Neural-network predictions (not calculations):

crystal; symmetry; system; functional; remark; result
non-crystalline lanthanum gallium aluminum oxide (La₀.₄₃Ga₀.₃₂Al₀.₂₅O₁.₅); -; -; ML-r2SCAN with HSE06's shift; "a learned potential made the glass; this method failed a lab check"; estimated Tauc gap 5.06 eV
ML WSSe (S side down)/cobalt (0001) interface; -; -; ML-r2SCAN+rVV10; -; unrelaxed work of separation 1.12 J/m²
crystalline HfAlC₂ in contact with a-HfO₂, with 4.5 O/nm² at the interface; -; -; ML-r²SCAN; a learned potential made the glass; unrelaxed work of separation 3.53 J/m²
PdSn₄–CdZnTe₂ (110) interface; -; -; ML-r²SCAN; -; interface energy 0.51 J/m²
Si₀.₁₅₆₂₅Ge₀.₈₄₃₇₅/Si₀.₇₅Ge₀.₂₅ heterostructure on a (001) Si substrate; -; -; ML-HSE06+SOC; this method failed a lab check; electron barrier from the first layer into the second -0.24 eV
ScAl3N4; Cm; -; ML-r2SCAN+rVV10; -; estimated band gap 4.29 eV
Y36W5SeO72; P-1; -; ML-r2SCAN+D4; -; estimated band gap 3.13 eV
NaRh(SO₄)₂; C2/m, no. 12; (1 1 -2) surface plane; ML-r2SCAN+rVV10; -; ionization energy 6.92 eV
C12H13PO2; P21; -; ML-r2SCAN+rVV10; -; hole mass 8.6 m_e
WSe₆BrF₆; P-1, no. 2; -; ML-r2SCAN+U+rVV10; -; estimated band gap 0.96 eV
zirconium nitride–gallium phosphide (100) interface; -; -; ML-r²SCAN; -; interface energy 1.43 J/m²
NbMnP; Pnma, no. 62; -; ML-r²SCAN; -; shear modulus 117 GPa
Y₆AsP₅; C2/m, no. 12; -; ML-r2SCAN+rVV10; -; bulk modulus 90 GPa
Hf₃IrTi₂Al₃; P-62m, no. 189; -; ML-r²SCAN; -; energy of formation -0.55 eV/atom
Zn₂NF; Fd-3m, no. 227; substitutional Li on the Zn site; ML-r2SCAN with HSE06 band edges; further charges may be stable; transition level above valence band (0/-1) 1.00 eV
ordered CaTe₀.₅Se₀.₅; R3m, no. 160; -; ML-DD-RSH-CAM with spin-orbit coupling; -; estimated band gap 3.90 eV